Machine-learning estimates, not calculations

crystal; functional; remark; result
film of tetragonal LuVO₄(100) on hexagonal SrIn₂P₂(0001); ML-predicted r2SCAN+rVV10; -; ideal work of separation (W_sep) 0.9 J/m^2
V(110) bonded to Zr-terminated ZrB₂(0001); ML-predicted r2SCAN+rVV10; this method has passed no lab check, and failed one on pairs that react; separation work 4.4 J/m^2